| Compound | Method | Remark | Young's modulus of elasticity [GPa] |
|---|---|---|---|
| amorphous Fe72C23O5 at 2.501 g/cm³ | ML-r²SCAN+rVV10 | a learned potential made the glass | 234 |
| amorphous Nb51Pt28W7B14 (at.%) | ML-r2SCAN | a learned potential made the glass; the modulus is about 15% above a fully relaxed glass's | 154 |
| amorphous Ga22Y16S62 (at.%) | ML-r²SCAN+rVV10 | a learned potential made the glass | 48.4 |
| amorphous Sr0.52B0.48O0.22N0.68 | ML-r²SCAN+rVV10 | a learned potential made the glass | 51.5 |
| amorphous Al2O3–Sc2O3–Ta2O5 (56 mol% Al2O3, 33 mol% Sc2O3, 11 mol% Ta2O5) | ML-r²SCAN+rVV10 | a learned potential made the glass | 140 |
| amorphous ZrO2–TiO2–Bi2O3 (52.5 mol% ZrO2, 38.3 mol% TiO2, 9.3 mol% Bi2O3) | ML-r²SCAN+rVV10 | a learned potential made the glass | 114 |
| amorphous Si0.58Al0.42O1.09N0.47 | ML-r²SCAN+rVV10 | a learned potential made the glass | 146 |
| amorphous In2O3–Nb2O5–BaO (55.8 mol% In2O3, 21.2 mol% Nb2O5, 23 mol% BaO) | ML-r²SCAN+rVV10 | a learned potential made the glass | 84 |
| amorphous In2O3–ZnO–WO3–Ga2O3 (20.4 mol% In2O3, 36.9 mol% ZnO, 35.7 mol% WO3, 7 mol% Ga2O3) | ML-r²SCAN+rVV10 | a learned potential made the glass | 74 |
| amorphous TaO1.47N0.69 | ML-r²SCAN+rVV10 | a learned potential made the glass | 128 |
| amorphous Hf77Nb14Si9 oxide | ML-r²SCAN+rVV10 | a learned potential made the glass | 131 |
| amorphous HfO2–Sc2O3 (82.4 mol% HfO2, 17.6 mol% Sc2O3) | ML-r²SCAN+rVV10 | a learned potential made the glass | 147 |
| amorphous P49In18Al20Ge13 | ML-r²SCAN+rVV10 | a learned potential made the glass | 74 |
| amorphous P39Se36S25 (at.%) | ML-r²SCAN+rVV10 | a learned potential made the glass | 14.4 |
| amorphous Fe84Zr13C3 | ML-r2SCAN | a learned potential made the glass; the modulus is about 15% above a fully relaxed glass's | 129 |
| amorphous La46N46Ba8 oxide | ML-r²SCAN+rVV10 | a learned potential made the glass | 52.4 |
| amorphous As69Y25In6 oxide | ML-r²SCAN+rVV10 | a learned potential made the glass | 63 |
| amorphous SiO2–BaO (87 mol% SiO2, 13 mol% BaO) | ML-r²SCAN+rVV10 | a learned potential made the glass | 59 |
| amorphous SiO2–WO3–B2O3 (61.3 mol% SiO2, 31.2 mol% WO3, 7.5 mol% B2O3) | ML-r²SCAN+rVV10 | a learned potential made the glass | 44.2 |
| amorphous Y2O3–Nb2O5 (60 mol% Y2O3, 40 mol% Nb2O5) | ML-r²SCAN+rVV10 | a learned potential made the glass | 104 |
| amorphous Mg31Sn29Zn27Al13 oxide | ML-r²SCAN+rVV10 | a learned potential made the glass | 123 |
| amorphous Hf0.56Ti0.44O1.69N0.21 | ML-r²SCAN+rVV10 | a learned potential made the glass | 146 |
| amorphous Ta2O5–SiO2–HfO2 (52.7 mol% Ta2O5, 36.6 mol% SiO2, 10.7 mol% HfO2) | ML-r²SCAN+rVV10 | a learned potential made the glass | 85 |
| amorphous Ge30P19Te51 (at.%) | ML-r²SCAN+rVV10 | a learned potential made the glass | 25.6 |